Estimates for ideal, clean interfaces

Pm-3m TiRu(100) on Cmcm TiSi2(021); surrogate r2SCAN+rVV10; work of separation W_sep: 4.5 J/m2
film of Li(110) on tetragonal zirconia-structured ZrO2(001); surrogate r2SCAN+rVV10 (remark: this method failed a lab check: a work of adhesion's change between two substrates); work of separation W_sep: 1.42 J/m2
Fm-3m TiC(100) on P6/mmm YGa2(10-11); surrogate r2SCAN+rVV10; work of separation W_sep: 1.8 J/m2
tetragonal CdSnAs2(110) on a cubic C(110) substrate; surrogate r2SCAN+rVV10; work of separation W_sep: 2.44 J/m2
Pm-3m PrCd(100) on Fm-3m Cs2PbCl6(111); surrogate r2SCAN+rVV10 (remark: this method failed a lab check: work of separation); work of separation W_sep: 1.98 J/m2
hexagonal LaCu2(10-11) on an antifluorite Li2O(111) substrate; surrogate r2SCAN+rVV10 (remark: this method failed a lab check: work of separation); work of separation W_sep: 0.65 J/m2
orthorhombic LaFeO3(110) on an ilmenite-type CaSnO3(0001) substrate; surrogate r2SCAN+rVV10; work of separation W_sep: 1.4 J/m2
fcc Pd(110) on a tetragonal CdSiAs2(110) substrate; surrogate r2SCAN+rVV10 (remark: this method failed a lab check: work of separation); work of separation W_sep: 2.79 J/m2